RbTlSe$_3$ (Pa$\bar{3}$, cubic) by ML-DFT-HSE06 => predicted E$_g$^SOC 1.01 eV
MnAl$_2$Si (P6$_3$/mmc, hexagonal) by ML-DFT-r2SCAN => predicted E$_g$^SOC 0.00 eV